Machine-learning estimates, not calculations

Task: estimate the estimated r2SCAN+rVV10 result for TaNi2(110)/magnesium antimonide (0001) (remark: this method failed a lab check: work of separation).
Answer: ideal work of separation 2.14 J m⁻²

Q: What does estimated r2SCAN+rVV10 give for F-43m ZnTe(100) on P-3m1 CaCd2As2(10-11)?
A: The ideal work of separation is 0.52 J m⁻².

Q: What does estimated r2SCAN+rVV10 give for sodium(110)/Nb21S8(110)?
A: The ideal work of separation is 1.2 J m⁻².

Q: What does estimated r2SCAN+rVV10 give for palladium monosilicide (101)/holmium nitride (100) (remark: this method failed a lab check: work of separation)?
A: The ideal work of separation is 1.6 J m⁻².

Q: What does estimated r2SCAN+rVV10 give for lanthanum tristannide (100)/thorium mononitride (111)?
A: The ideal work of separation is 2.47 J m⁻².

Q: What does estimated r2SCAN+rVV10 give for TmNiSb(110)/cubic germanium telluride (100)?
A: The ideal work of separation is 1.41 J m⁻².

Q: What does estimated r2SCAN+rVV10 give for cubic lanthanum(100)/NdCd(110)?
A: The ideal work of separation is 1.82 J m⁻².

Task: estimate the estimated r2SCAN+rVV10 result for Fd-3m PrMg2(111) on P63/mmc Dy(0001).
Answer: ideal work of separation 2.2 J m⁻²

Task: estimate the estimated r2SCAN+rVV10 result for P6/mmm HfB2(11-20) on Pm-3m CoGa(111).
Answer: ideal work of separation 4.52 J m⁻²

Task: estimate the estimated r2SCAN+rVV10 result for TiAl(101) on YB-ended YB2(11−21) (aluminium diboride structure) (remark: this method has passed no lab check, and failed one on pairs that react).
Answer: ideal work of separation 3.25 J m⁻²

Task: estimate the estimated r2SCAN+rVV10 result for YCu5(0001)/barium fluoride (110) (remark: this method failed a lab check: work of separation).
Answer: ideal work of separation 1.06 J m⁻²

Task: estimate the estimated r2SCAN+rVV10 result for hexagonal cobalt(0001)/FeAl3Si2(001).
Answer: ideal work of separation 3.71 J m⁻²